Estimates for ideal, clean interfaces

## Al(001) in contact with polar orthorhombic hafnia-structured ZrO<sub>2</sub>(110)
ML-predicted r²SCAN+rVV10 results
remark: this method failed a lab check: a work of adhesion's change between two substrates
work of separation W<sub>sep</sub>: 1.5 J m⁻²

## tetragonal TaO<sub>2</sub>(110)/3C-Ag(111)
ML-predicted r²SCAN+rVV10 results
work of separation W<sub>sep</sub>: 0.9 J m⁻²